Estimates, from a fitted model

Moreover, SrTiSi3O9 has an ML-estimated incompressibility of 110 GPa.